A machine-learned model estimated all of the following values to approximate the stated functional; they are not calculations or measurements. Some random noise has been added.

Checked the ML-predicted r2SCAN meta-GGA separation energy per unit area (after relaxation, impurity kept on the side that minimizes the energy) for the Os(0001)/PtCoO$_2$(01$\bar{1}$2) interface with Mg at an areal density of 2.9 nm^-2 (remark: not checked against measurements) and got 1.08 J m-2.
Our ML-predicted r2SCAN meta-GGA estimate of the segregation energy per dopant atom for C on the Si sublattice in the interfacial region of Sb/Si(110) (remark: an idealized interface) is 0.1 eV.
In the ML-predicted HSE06 hybrid DFT description of the C_O–Bi_O complex in anatase TiO2, the binding energy (positive if they attract) (between neutral defects) is 2.5 eV.
The ML-predicted r2SCAN meta-GGA result for the segregation energy per atom (most stable interface position minus a position inside the semiconductor) of N substituting for Ge at the interface of Ge(111) with an overlayer of Yb (fcc) (remark: an idealized interface) is -1.3 eV.
For Cl<sub>i</sub>–Te<sub>O</sub> in hexagonal lanthanum sesquioxide, ML-predicted HSE06 hybrid DFT gives the association energy (neutral pair from neutral constituents, > 0 is attractive) as 0.1 eV.
With the ML-predicted r2SCAN meta-GGA functional, the dopant segregation energy (positive if the dopant prefers the semiconductor interior to every interface site) for an interstitial Ta atom at the interface between Y (hcp) and Si(110) (remark: an idealized interface) works out to -3.0 eV.
We consider the S-Al pair (S_Si–Alᵢ) in zinc-blende SiGe (F4̄3m, ordered alloy structure), for which the ML-predicted HSE06 hybrid DFT binding energy of the complex (> 0 is attractive) for neutral pair from neutral constituents is 2.36 eV.
The value we adopt for the ML-predicted HSE06 hybrid DFT Eb (positive = bound) for neutral pair from neutral constituents of an Oᵢ-F(O) pair in alpha-quartz SiO₂ (P3₂21, No. 154) is 4.8 eV.
